README: all listed values are machine-learned estimates of what the stated method would give and should not be cited as calculations or measurements. Some random noise has been added.

In this work, the total binding energy (neutral cluster relative to all its separate neutral parts, positive if bound) for a single ZnAs2V defect in Si (Fd-3m) at the surrogate HSE06 level is about 5.29 eV.
The sequential binding energy (energy with which the preformed neutral cluster holds one further neutral interstitial) obtained with surrogate HSE06 for a vacancy decorated with four N on adjacent substitutional sites in silicon with the Pt_i defect attached is 0.3 eV.
If you need the segregation energy (negative when the best interface site is more stable than a site inside the semiconductor) for the Sb (arsenic type)/SiGe(001) heterointerface hosting an extra Mo atom between lattice sites (remark: an idealized interface), surrogate r2SCAN gives -1.4 eV.
Our surrogate HSE06 estimate of the stepwise interstitial binding energy for the vacancy-centred NV cluster in germanium with the Co interstitial attached (remark: all defects neutral) is 3.3 eV.
Surrogate r2SCAN+rVV10 impurity-modified work of separation for the Ta(110)/Mn5Si3-type Ti5Si3(10-10) boundary decorated with 5.3 atoms of C per square nanometre (remark: this method has passed no lab check, and failed one on pairs that react): about 4.46 J/m².
Based on surrogate r2SCAN+rVV10, the relaxed work of separation (cost per unit area of detaching the film, with the impurity on the more favourable face) for an overlayer of Ni(111) on rock salt-type ZrN(110) with 5.6e14 atoms/cm² of Mg at the buried interface (remark: this method has passed no lab check, and failed one on pairs that react) is estimated at 3.02 J/m2.
When interstitial O sitting between the PtGe film and the Si(001) surface (remark: an idealized interface) is treated with surrogate r2SCAN, the interfacial segregation energy is about -0.2 eV.
Result for the complex formed when a single Zn interstitial joins the P4V cluster in Si (Fd-3m), surrogate HSE06 level, capture energy (drop in energy on adding one neutral interstitial to the neutral cluster): 4.47 eV.
The surrogate HSE06 value of the pair dissociation energy (energy needed to split the neutral pair into isolated neutral defects) for one Cu atom in place of a host Si atom directly beside a single Nb atom replacing Ge in SiGe (F-43m) is about 1.8 eV.
Evaluating the neutral-state binding energy for substitutional Se on the S site and a single Nb atom replacing W on neighbouring sites in monolayer WS2 with surrogate HSE06 gives 0.4 eV.
